Surrogate-model predictions

estimated r2SCAN+rVV10 run on Rh(111)/Bi2Ir2O7(111) interface finished: work of separation = 2.94 J m-2
estimated r2SCAN+rVV10 run on HfH2(112)/NaI(100) interface (remark: this method failed a lab check: work of separation) finished: work of separation = 0.53 J m-2
estimated r2SCAN+rVV10 run on Ni3Sn4(100)/TaN(11-20) (P-6m2) interface finished: work of separation = 3.71 J m-2
estimated r2SCAN+rVV10 run on Lu(10-11)/NiAs(10-11) interface finished: work of separation = 3.87 J m-2
estimated r2SCAN+rVV10 run on FePt(001)/TiSi2(010) (Fddd) interface finished: work of separation = 4.38 J m-2
estimated r2SCAN+rVV10 run on AgMg(110) on Ca-ended CaZrO3(010) (orthorhombic perovskite structure) (remark: this method failed a lab check: a work of adhesion's change between two substrates) finished: work of separation = 0.99 J m-2
estimated r2SCAN+rVV10 run on Hf3AlN(010)/Sn(110) interface finished: work of separation = 2.94 J m-2
estimated r2SCAN+rVV10 run on Ti2AlN(0001)/HgPo(110) interface finished: work of separation = 3.12 J m-2
estimated r2SCAN+rVV10 run on Ta3B2(100)/BaTiF6(11-20) interface (remark: this method failed a lab check: work of separation) finished: work of separation = 1.12 J m-2
estimated r2SCAN+rVV10 run on Zn2SnO4(010) [spinel (110)]/CuGaTe2(110) interface finished: work of separation = 1.17 J m-2
estimated r2SCAN+rVV10 run on NiFe2O4(100) [spinel (110)]/RbO(001) interface finished: work of separation = 0.7 J m-2
estimated r2SCAN+rVV10 run on Zn(0001)/Ag2SeO4(001) interface (remark: this method failed a lab check: work of separation) finished: work of separation = 0.91 J m-2
estimated r2SCAN+rVV10 run on TiH2(112)/PdCu3(110) interface finished: work of separation = 2.68 J m-2
estimated r2SCAN+rVV10 run on Pb(001) on Sc2Si2O7(110) (thortveitite structure) (remark: this method failed a lab check: a work of adhesion's change between two substrates) finished: work of separation = 0.34 J m-2
estimated r2SCAN+rVV10 run on TiSi(001)/PdS(101) interface (remark: this method failed a lab check: work of separation) finished: work of separation = 2.18 J m-2
estimated r2SCAN+rVV10 run on Ni(001) on B-terminated NbB2(0001) (aluminium diboride structure) (remark: this method has passed no lab check, and failed one on pairs that react) finished: work of separation = 4.96 J m-2
estimated r2SCAN+rVV10 run on Ti3AlC(100)/Sr3As4(110) interface (remark: this method failed a lab check: work of separation) finished: work of separation = 2.44 J m-2
estimated r2SCAN+rVV10 run on LaSn3(100)/LaSe(100) interface finished: work of separation = 1.43 J m-2
estimated r2SCAN+rVV10 run on Ce(001) on KCl(110) (rock salt structure) (remark: this method failed a lab check: a work of adhesion's change between two substrates) finished: work of separation = 0.53 J m-2
estimated r2SCAN+rVV10 run on TiH2(101)/TaTe2(20-1) interface finished: work of separation = 0.7 J m-2
estimated r2SCAN+rVV10 run on Pm-3m LiTl(100) on C2/m TiO(001) finished: work of separation = 1.65 J m-2
estimated r2SCAN+rVV10 run on Cu6Sn5(110)/Ni(111) interface finished: work of separation = 2.95 J m-2
estimated r2SCAN+rVV10 run on Ni2Ge(100)/Al(111) interface finished: work of separation = 2.9 J m-2
estimated r2SCAN+rVV10 run on Nb2Se(100)/AlP(110) interface (remark: this method failed a lab check: work of separation) finished: work of separation = 1.12 J m-2